Learned estimates of DFT results for possibly hypothetical materials (not first-principles results)

Q: What does ML-r²SCAN+rVV10 give for 2L-Mg3Sn2O5(OH)4 (remark: this method failed a lab check)?
A: The work of separation is 0.480 J/m2.

Task: estimate the ML-DFT-r2SCAN result for an amorphous SiO2/HfO2 gate stack with 75% Sc–25% Sr oxide dipole layer (remark: a learned potential made the glass; this method failed a lab check; the HfO2 is largely crystalline).
Answer: shift in threshold voltage -0.453 V

Q: What does ML-r²SCAN+rVV10 give for melt-quenched amorphous boron aluminum barium silicon oxide (Al/(B+Al+Ba+Si) = 0.35, Ba/(B+Al+Ba+Si) = 0.15, Si/(B+Al+Ba+Si) = 0.08) (remark: a learned potential made the glass)?
A: The formation energy is -2.97 eV/atom.

Task: estimate the ML-DFT-r2SCAN result for melt-quenched amorphous tellurium lanthanum silicon oxide (La/(Te+La+Si) = 0.41, Si/(Te+La+Si) = 0.17) (remark: a learned potential made the glass).
Answer: static relative permittivity εr 16.7

Task: estimate the ML-r²SCAN with HSE06 band edges result for the ScCu2Ga–6H-SiC(000-1) interface (remark: this method failed a lab check).
Answer: Schottky barrier to the conduction band 0.90 eV

Task: estimate the ML-r²SCAN+rVV10 result for Ru(SiO)3(BF4)2·3H2O [#148].
Answer: average electron effective mass 9.3 m_e

Task: estimate the ML-DFT-r2SCAN result for Rh4PdB2 (rhodium palladium boride) [#115].
Answer: bulk modulus K 245 GPa

Q: What does ML-DFT-r2SCAN give for an amorphous SiO2/HfO2 gate stack with 50% Ni–50% Na oxide dipole layer (remark: a learned potential made the glass; this method failed a lab check; the HfO2 is largely crystalline)?
A: The shift in threshold voltage is -1.177 V.

Q: What does ML-DFT-r2SCAN give for BeGa2Se4 (beryllium gallium selenide) [#82]?
A: The ε_elec from r2SCAN is 6.71.

Q: What does ML-DFT-r2SCAN give for the (110) surface of CaY2Ti4O12 [P4/nbm]?
A: The VBM depth below vacuum is 6.26 eV.

Task: estimate the ML-DFT-r2SCAN result for Ho3NiGe2 (holmium nickel germanide) [#62].
Answer: enthalpy of formation -0.88 eV/atom

Task: estimate the ML-r²SCAN and r²SCAN+rVV10 result for ZrBa2Se2S2 [#139].
Answer: static k value 30.8

Task: estimate the ML-r²SCAN with HSE06 band edges result for the VAu2–3C-SiC(110) interface (remark: this method failed a lab check).
Answer: Schottky barrier to the conduction band 0.46 eV

Task: estimate the ML-DFT-r2SCAN result for BaAsO [#131].
Answer: elastic shear modulus 22.6 GPa

Q: What does ML-r²SCAN+rVV10 give for monolayer SnS2 on W(100)?
A: The work per unit area to rigidly separate the interface is 7.99 J/m2.

Q: What does ML-GW (G₀W₀@r²SCAN) give for CaNaSbTe3 [#8]?
A: The predicted energy gap is 1.40 eV.

Task: estimate the ML-r²SCAN+rVV10 result for Cs4Ag2BiSb (cesium silver bismuth antimonide) [#38] (at 300 K).
Answer: κL (isotopically pure) 0.45 W m⁻¹ K⁻¹

Q: What does ML-r²SCAN with HSE06 band edges give for a N substitutional on O (N(O)) in MgSn2O5 (magnesium tin oxide) [#63] (remark: further charges may be stable)?
A: The donor level (+/0) above Ev is 0.73 eV.

Q: What does ML-r²SCAN with HSE06 band edges give for an Y substitutional on Ca (Y(Ca)) in CaMg3C4O12 [#155] (in the growth that favours it most) (remark: further charges may be stable)?
A: The formation energy ΔEf with the Fermi level at the center of the bandgap is 0.61 eV.

Task: estimate the ML-DFT-r2SCAN result for the InNb–Al2O3 interface (remark: a learned potential made the glass).
Answer: unrelaxed Wad 0.52 J/m2

Task: estimate the ML model of a dielectric-dependent hybrid + spin-orbit coupling result for the La0.5Y0.5ScO3/SrZr0.5Hf0.5O3 heterojunction grown on AgNbO3(001) (remark: this method failed a lab check).
Answer: ΔEc (second layer relative to the first layer) -0.77 eV

Task: estimate the ML-r²SCAN and r²SCAN+rVV10 result for InSe2 (indium selenide) [#12].
Answer: static k value 14.8

Q: What does ML-RPBE give for the (0001) surface of Zr2As (zirconium arsenide) [#166]?
A: The oxygen adsorption energy calculated with the RPBE functional is -3.27 eV.

Q: What does ML-r²SCAN+rVV10 give for K2SiSeS2 [Pmmn]?
A: The hole effective mass is 1.56 m_e.

Q: What does ML-r²SCAN with HSE06 band edges give for the Er5Ga3–β-Ga2O3(100) interface (remark: this method failed a lab check; 4f levels left out)?
A: The Schottky barrier to the conduction band is -0.03 eV.

Q: What does ML-r²SCAN+rVV10 give for amorphous Si59Sc23Cu18 oxide (remark: a learned potential made the glass)?
A: The E is 76 GPa.

Q: What does ML-DFT-HSE06 give for CuGe12Sn16Po3 [#1]?
A: The predicted energy gap is 0.00 eV.

Task: estimate the ML-DFT-r2SCAN result for Ho3Rh9Sn3Si2 (holmium rhodium tin silicide) [#189].
Answer: bulk modulus K 173 GPa

Q: What does ML-DFT-PBEsol give for Mg3ZnIn2Ga2Pt [P4/mmm]?
A: The elastic shear modulus is 24.3 GPa.

Task: estimate the ML-DFT-r2SCAN result for Sc2Mo3N6 (scandium molybdenum nitride) [#193].
Answer: bulk modulus K 265 GPa

Task: estimate the ML-DFT-r2SCAN result for the (10-10) surface of Sr5PtSb3 (strontium platinum antimonide) [#193].
Answer: surface formation energy 0.59 J/m2

Q: What does ML-HSE06 + spin-orbit coupling give for InAs/In0.1875Al0.8125As0.5Sb0.5 on Al0.75Ga0.25Sb(001) (remark: this method failed a lab check)?
A: The ΔEv (first layer relative to the second layer) is -0.05 eV.